# A fitted model's guesses for known or invented materials (not simulated directly)

Q: What does ML-r2SCAN meta-GGA give for RbB3TeO7 (P21/c)?
A: The cohesive energy is 5.69 eV per atom.

Q: What does ML-r2SCAN meta-GGA give for BaMoO4 (P2/c)?
A: The elastic constant C11 is 92 GPa.

Task: estimate the ML-r2SCAN meta-GGA result for Ta2Cr5Ir6Rh (Pm-3m).
Answer: elastic modulus (E) 364 GPa

Q: What does ML-r2SCAN meta-GGA give for Nb3SiC (Cmcm)?
A: The universal anisotropy factor AU is 0.42.